Estimates, from a fitted model

For each compound: ML-estimated fundamental gap [electron volts]; ML-estimated formation enthalpy [eV/atom]; ML-estimated α_L [ppm/K]; ML-estimated Debye θ [K]
HgSnK2Te4 is 1.1, -0.63, 30.3, 133
SrCuSi2O6 is 3.1, -2.80, 8.0, 451
LiZnPSe4 [I-4] is 2.5, -0.64, 13.7, 222
ZnBaSb2Se7 is 1.5, -0.68, 13.9, 178
GaYSr2O5 [Ima2] is 5.1, -3.15, 10.0, 434
AgPLi2 is 1.3, -0.55, 24.0, 349
Al2GeTe [I-42d] is 1.7, -0.31, 6.1, 303
AgKSe2 [I-42d] is 1.4, -0.62, 27.5, 164
In0.05Tl0.95CdSb is 0.39, -0.07, 22.6, 125
Sm0.05Dy0.95ClO [P4/nmm] is 5.5, -3.44, 15.5, 315
Mo0.64W0.36O2 is 0.8, -2.07, 5.2, 518
KTb9Cd4Se18 is 1.9, -1.73, 9.3, 194
AgSbPbS1.68Se1.32 [Pmn2_1] is 1.2, -0.32, 15.9, 165
Ba0.92Sr0.08Na2SnS4 is 3.2, -1.39, 20.0, 236
Er2HfS5 is 1.4, -2.11, 12.0, 298
SbFeWO6 is 1.7, -1.85, 7.2, 402
Tl2Cd4.5Mo4.5Se11 is 1.3, -0.54, 11.7, 175
Tl0.95Cu0.05InSe2 is 1.4, -0.56, 8.0, 152
Li3YBr6 is 5.5, -1.97, 36.9, 193
YP2.5As0.5O9 is 6.6, -2.74, 8.4, 455
CaOSeZn is 3.5, -2.05, 12.0, 315
Cd0.99Ga0.01P0.01S0.99 is 2.4, -0.77, 4.0, 216
La0.75Y0.25H2.9 is 2.1, -0.62, 14.1, 416
MgSrO2 [Cmcm] is 5.7, -3.04, 12.1, 523